# Values estimated by a neural network for real and hypothetical materials (not first-principles results)

Q: What does ML-HSE06 hybrid DFT give for RbK2LiGe3Si [Pmn21]?
A: The predicted smallest direct band-gap energy E_g,dir is 1.82 eV.